Values estimated by a neural network:

We ran ML-HSE06 on orthorhombic Cs2 Gd1 Na1 P2 (Ibam, #72) and found that its predicted band gap is 1.9 eV.
We ran ML-HSE06 on rhombohedral Hf1 Na3 O6 Ru1 (R-3c, #167) and found that its predicted band gap is 2.8 eV.